Surrogate-model predictions

Formula & Functional & Remark & Work of separation [J/m²] \\
\hline
L12 NbRh$_3$(100) grown on monoclinic HfSe$_3$(001) & ML-estimated r2SCAN+rVV10 & this method failed a lab check: work of separation & 2.16 \\
antiperovskite Ti$_3$AlN(111) grown on hexagonal Si$_3$N$_4$(10-10) & ML-estimated r2SCAN+rVV10 & this method failed a lab check: work of separation & 3.53 \\
hexagonal Cr$_2$AlC(0001) grown on trigonal Nd$_2$O$_2$Se(0001) & ML-estimated r2SCAN+rVV10 & this method failed a lab check: work of separation & 2.07 \\
cubic TiN(100) grown on cubic MgPd(100) & ML-estimated r2SCAN+rVV10 & - & 1.93 \\
rhombohedral Ni$_3$C(10-14) grown on fcc Au(110) & ML-estimated r2SCAN+rVV10 & - & 3.29 \\
cubic PbS(100) grown on cubic TiNiSn(100) & ML-estimated r2SCAN+rVV10 & - & 1.86 \\
δ-Ni$_2$Si(100) grown on hcp Tl(10-10) & ML-estimated r2SCAN+rVV10 & - & 1.95 \\
hexagonal Zr(10-10) grown on monoclinic BiO$_2$(100) & ML-estimated r2SCAN+rVV10 & this method failed a lab check: work of separation & 7.33 \\
hexagonal C(0001) grown on tetragonal SnO$_2$(100) & ML-estimated r2SCAN+rVV10 & this method failed a lab check: work of separation & 0.36 \\
Ir(001)–Ni$_2$Si(101) (Co2Si type) interface & ML-estimated r2SCAN+rVV10 & this method has passed no lab check, and failed one on pairs that react & 4.93 \\
CsCl-type LiTl(110) grown on zinc-blende ZnTe(100) & ML-estimated r2SCAN+rVV10 & this method failed a lab check: work of separation & 0.78 \\
hexagonal Tc(0001) grown on hexagonal Ti$_2$AlC(0001) & ML-estimated r2SCAN+rVV10 & - & 5.17 \\